Output of a DFT surrogate for materials that may not exist

monoclinic AgMgYCaAs2Se7 (#4) | ML-r²SCAN | compression modulus 43.1 GPa
As2Ga2Al2O9 (Pbam) | ML-r²SCAN | compression modulus 116 GPa
hexagonal IrMg3 (#185) | ML-r²SCAN | compression modulus 80 GPa
tetragonal SnTc2CaNa2Cl10 (#111) | ML-r²SCAN | compression modulus 20.5 GPa
monoclinic WSc2B6 (#11) | ML-r²SCAN | compression modulus 238 GPa
K2SbH (I4mm) | ML-r²SCAN | compression modulus 11.9 GPa
orthorhombic PtPd4Ba (#65) | ML-r²SCAN | compression modulus 122 GPa
orthorhombic Na2N2O3·F2O (#57) | ML-r²SCAN | compression modulus 27.4 GPa
C3H4BrN3O3Sn (Pna21) | ML-r2SCAN+rVV10 | compression modulus 16.7 GPa
monoclinic Al3Cu7Eu2 (#10) | ML-r²SCAN | compression modulus 96 GPa
orthorhombic MgCaK2P2 (#72) | ML-r2SCAN+rVV10 | compression modulus 30.0 GPa
triclinic Sc4Ho12N7F (#1) | ML-r²SCAN | compression modulus 91 GPa